Surrogate-model predictions

- P63/mmc Ti(10-10) on Pnma BaCl2(100): estimated r2SCAN+rVV10 (remark: this method failed a lab check: work of separation) work of interfacial separation 1.1 J m⁻²
- Fm-3m Cu(110) on P63/mmc Ti2GaC(10-10): estimated r2SCAN+rVV10 work of interfacial separation 2 J m⁻²
- Pnma Ca$_2$Ge(001)/Fm$\bar{3}$m KH(100) interface: estimated r2SCAN+rVV10 work of interfacial separation 0.6 J m⁻²
- Pm$\bar{3}$m Po(100)/I4/mmm Th$_2$N$_2$Te(103) interface: estimated r2SCAN+rVV10 (remark: this method failed a lab check: work of separation) work of interfacial separation 0.6 J m⁻²
- Pd(001) on a MnP-type NiSi(210) substrate: estimated r2SCAN+rVV10 (remark: this method has passed no lab check, and failed one on pairs that react) work of separation (WoS) 4 J m⁻²
- R$\bar{3}$m NaRhO$_2$(0001)/Pcca BiGaO$_3$(001) interface: estimated r2SCAN+rVV10 work of interfacial separation 0.8 J m⁻²
- P$\bar{4}$2$_1$c Pd$_4$S(001)/Ibam V$_6$Si$_5$(010) interface: estimated r2SCAN+rVV10 work of interfacial separation 4.6 J m⁻²
- P2$_1$/m PbTi$_3$O$_7$(100)/Fd$\bar{3}$m Si(110) interface: estimated r2SCAN+rVV10 work of interfacial separation 1.5 J m⁻²
- Cc Cu$_2$SiS$_3$(010)/Fm$\bar{3}$m PbSe(100) interface: estimated r2SCAN+rVV10 work of interfacial separation 0.5 J m⁻²
- Fm-3m HoAs(100) on I41md NbAs(001): estimated r2SCAN+rVV10 work of interfacial separation 2.4 J m⁻²
- Fd$\bar{3}$m Bi$_2$Ir$_2$O$_7$(111)/P6$_3$/mmc InSe(0001) interface: estimated r2SCAN+rVV10 (remark: this method failed a lab check: work of separation) work of interfacial separation 0.3 J m⁻²
- Pnma PtGe(011) on I4/mcm AgAuF4(100): estimated r2SCAN+rVV10 (remark: this method failed a lab check: work of separation) work of interfacial separation 1.7 J m⁻²
- NiAl(110) on a rhombohedral trifluoride-type AlF$_3$(01$\bar{1}$2) substrate: estimated r2SCAN+rVV10 (remark: this method failed a lab check: a work of adhesion's change between two substrates) work of separation (WoS) 0.4 J m⁻²
- I4/mcm Co$_2$B(110)/P6$_3$/m PrBr$_3$(11$\bar{2}$0) interface: estimated r2SCAN+rVV10 (remark: this method failed a lab check: work of separation) work of interfacial separation 0.8 J m⁻²
- P4$_2$/mnm MoO$_2$(101)/P3$_1$21 GaPO$_4$(10$\bar{1}$0) interface: estimated r2SCAN+rVV10 (remark: this method failed a lab check: work of separation) work of interfacial separation 1.3 J m⁻²
- Sb(0001) on a thortveitite-type Sc$_2$Si$_2$O$_7$(110) substrate: estimated r2SCAN+rVV10 (remark: this method failed a lab check: a work of adhesion's change between two substrates) work of separation (WoS) 0.3 J m⁻²
- P6/mmm TiB$_2$(10$\bar{1}$2)/P6/mmm ZrB$_2$(10$\bar{1}$1) interface: estimated r2SCAN+rVV10 work of interfacial separation 3.4 J m⁻²
- Fd-3m Si(100) on Pnma CaZrO3(100): estimated r2SCAN+rVV10 work of interfacial separation 1.7 J m⁻²
- I4$_1$md NbP(103)/P2/c InTaO$_4$(110) interface: estimated r2SCAN+rVV10 (remark: this method failed a lab check: work of separation) work of interfacial separation 1.3 J m⁻²
- P4$_2$/mnm ZnF$_2$(100)/P4$_2$/mmc PtS(101) interface: estimated r2SCAN+rVV10 work of interfacial separation 0.6 J m⁻²
- P$\bar{3}$m1 PtTe$_2$(0001)/Fm$\bar{3}$m CrN(100) interface: estimated r2SCAN+rVV10 (remark: this method failed a lab check: work of separation) work of interfacial separation 0.7 J m⁻²
- F$\bar{4}$3m ZnS(100)/R$\bar{3}$m BaTiF$_6$(01$\bar{1}$2) interface: estimated r2SCAN+rVV10 work of interfacial separation 0.4 J m⁻²
- Fm$\bar{3}$m TbAs(100)/I$\bar{4}$ ZnIn$_2$Te$_4$(001) interface: estimated r2SCAN+rVV10 (remark: this method failed a lab check: work of separation) work of interfacial separation 0.6 J m⁻²
- P6$_3$/mmc Lu(0001)/Fd$\bar{3}$m LaPt$_2$(111) interface: estimated r2SCAN+rVV10 work of interfacial separation 3.1 J m⁻²